Surrogate-model predictions

R-3m Bi4Se3(0001) on P63/mmc Cr2AlC(0001) by ML-r2SCAN+rVV10 → W_sep 2.65 J/m2
tetragonal Nb3Si2(111) on orthorhombic Cu2SnTe3(121) by ML-r2SCAN+rVV10 → W_sep 2.75 J/m2
cubic LaPd3(110) on cubic hafnium oxide (110) by ML-r2SCAN+rVV10 (remark: this method failed a lab check: work of separation) → W_sep 1.57 J/m2
Sn(100) on Ta-ended TaN(10−11) (tungsten carbide structure) by ML-r2SCAN+rVV10 (remark: this method has passed no lab check, and failed one on pairs that react) → W_sep 2.99 J/m2
hexagonal titanium diboride (10-12) on cubic magnesium scandium sulfide (110) by ML-r2SCAN+rVV10 (remark: this method failed a lab check: work of separation) → W_sep 1.69 J/m2
cubic PdGa(100) on cubic trivanadium silicide (100) by ML-r2SCAN+rVV10 → W_sep 3.89 J/m2
hexagonal Pt2Si3(0001) on tungsten(111) [Im-3m] by ML-r2SCAN+rVV10 → W_sep 4.42 J/m2
Fm-3m DyH2(111) on P6/mmm ScB2(10-11) by ML-r2SCAN+rVV10 → W_sep 1.96 J/m2
cubic nickel monoaluminide (110) on orthorhombic Sr3GeO(100) by ML-r2SCAN+rVV10 (remark: this method failed a lab check: work of separation) → W_sep 1.32 J/m2
Pm-3n V3Sn(100) on Pm-3m NiAl(111) by ML-r2SCAN+rVV10 → W_sep 3.87 J/m2
Pm-3m ScPt3(111) on Fm-3m Au(111) by ML-r2SCAN+rVV10 → W_sep 3.26 J/m2
Pm-3m ScRh3(110) on R-3 La4Ti3O12(01-12) by ML-r2SCAN+rVV10 (remark: this method failed a lab check: work of separation) → W_sep 1.56 J/m2
orthorhombic scandium monosilicide (111) on cubic tantalum(100) by ML-r2SCAN+rVV10 → W_sep 3.32 J/m2
monoclinic niobium diantimonide (20-1) on cubic ZrW2(100) by ML-r2SCAN+rVV10 → W_sep 3.19 J/m2
cubic iron rhodium (110) on monoclinic CuAl(001) by ML-r2SCAN+rVV10 → W_sep 3.09 J/m2
tetragonal dititanium nitride (210) on rhombohedral copper indium oxide (01-12) by ML-r2SCAN+rVV10 (remark: this method failed a lab check: work of separation) → W_sep 2.9 J/m2
cubic SmRh(110) on hexagonal Pt2B(0001) by ML-r2SCAN+rVV10 → W_sep 3.4 J/m2
Fm-3m CdF2(110) on P-43m Cu3TaS4(110) by ML-r2SCAN+rVV10 → W_sep 0.78 J/m2
cubic rhodium silicide (111) on cubic SrPd2(111) by ML-r2SCAN+rVV10 → W_sep 2.78 J/m2
Pnma LaFeO3(100) on Pnnm OsSb2(110) by ML-r2SCAN+rVV10 → W_sep 0.68 J/m2
cubic terbium arsenide (100) on hexagonal SrAs(10-10) by ML-r2SCAN+rVV10 (remark: this method failed a lab check: work of separation) → W_sep 0.94 J/m2
trigonal silver subfluoride (01-11) on tetragonal barium hydride chloride (101) by ML-r2SCAN+rVV10 (remark: this method failed a lab check: work of separation) → W_sep 1.13 J/m2
tetragonal yttrium disilicide (001) on tetragonal tantalum dioxide (110) by ML-r2SCAN+rVV10 → W_sep 1.29 J/m2
cubic aluminum(100) on orthorhombic zinc monoantimonide (010) by ML-r2SCAN+rVV10 (remark: this method failed a lab check: work of separation) → W_sep 1.15 J/m2
ruthenium aluminide (110)/molybdenum monoboride (110) interface by ML-r2SCAN+rVV10 (remark: this method has passed no lab check, and failed one on pairs that react) → W_sep 4.1 J/m2
cubic lead selenide (110) on orthorhombic lanthanum yttrium oxide (100) by ML-r2SCAN+rVV10 → W_sep 1.03 J/m2
rhombohedral calcium carbonate (10-14) on rhombohedral gallium fluoride (0001) by ML-r2SCAN+rVV10 → W_sep 0.62 J/m2
Sr(111) on Ti2N(101) (anti-rutile structure) by ML-r2SCAN+rVV10 (remark: this method has passed no lab check, and failed one on pairs that react) → W_sep 1.48 J/m2
C2/c Ta6S(100) on P43212 ZnP2(001) by ML-r2SCAN+rVV10 (remark: this method failed a lab check: work of separation) → W_sep 1.85 J/m2
cubic Nb3Pt(100) on trigonal BaMg2P2(0001) by ML-r2SCAN+rVV10 (remark: this method failed a lab check: work of separation) → W_sep 2.31 J/m2
cubic lithium(100) on hexagonal Y5Si3(10-10) by ML-r2SCAN+rVV10 → W_sep 1.51 J/m2
rhombohedral nickel(II) sulfide (02-21) on trigonal discandium carbide (0001) by ML-r2SCAN+rVV10 → W_sep 4 J/m2